Predictions of a model fitted to DFT (not first-principles results)

| formula | space group | theory | remark | result |
|---|---|---|---|---|
| Na3Ca2NbO6 | Fddd | ML-r2SCAN | without LO-TO splitting | highest-frequency Γ mode without LO–TO splitting 654 1/cm |
| crystalline Ir3Zr on a-Al2O3 | - | ML-r2SCAN | a learned potential made the glass; this method failed a lab check | eWF 4.57 eV |